Output of a DFT surrogate (not simulated directly).

With ML-DFT (r2SCAN), we obtain for AgNb2O6(100) surface (No. 2) a γ_surf of 0.6 J m-2.